Estimates, from a fitted model

# ML-estimated bandgap [eV]; ML-estimated volume per atom [Å³/atom]; ML-estimated incompressibility [GPa]
CsCrI4, 1.4 40.6 11
Al0.85In0.15As0.65Sb0.35, 1.7 25.5 66
Ba2La(BO3)2 (C2/m), 5.7 14.91 80
Ga0.12Ag0.88I, 2.0 31.9 24
Sb2HgS2C2, 1.8 23.2 18
Ag2AsClO3, 2.8 15.98 53
Ti1.85V0.15O3, 0.32 10.42 200
Pb2Mg2O3I4, 2.9 26.0 29
Cd3Te2WO10, 3.8 14.54 61
Gd0.98In0.0008AlEu0.01Tb0.0092O3, 7.1 10.44 200
Al0.07In0.93As, 0.57 27.5 60
Sr2CrGe2S6O, 2.3 22.7 49
Mg0.9Cd0.1O, 5.8 9.75 150
Al8As7N, 1.7 20.8 80
Er2SiS5, 2.7 20.9 69
CuGa0.9Al0.1Te2, 1.4 26.9 52
AgLa0.6Ga0.4SiS4, 3.1 21.7 51
La0.05Y0.95Br3, 5.0 34.9 16
CsYbCdS3 (Cmcm, no. 63), 2.7 27.7 31
SmSbSe4 (I41/acd, no. 142), 1.1 26.8 48
CrOI, 1.7 20.4 30
Ba2P4(TeO6)3, 4.6 14.52 46
Ba0.94Ca0.06SnO3, 3.4 13.84 170
RbTb2NaSe4, 2.8 28.2 40
Sr3AgGeSb3S10, 2.0 24.9 37
CuGa0.36In0.64S2, 1.8 20.3 75
Zn0.6Mg0.4SiP2, 2.1 19.64 90
RbBi0.5Sb0.5S2, 1.5 30.0 21
Sr0.97Ba0.03O, 5.6 17.24 90
LiNa3SnTe4, 1.3 31.6 18
NiBr2O6, 3.9 13.97 32
HfS1.49Se0.51, 1.7 23.0 38